Machine-learning estimates, not calculations

| Compound | Space group | System | Functional | Migration barrier [eV] |
|---|---|---|---|---|
| zinc monoxide | #186 | iron interstitial migration, wurtzite, charge state 0 | ML-HSE06 hybrid DFT | 0.67 |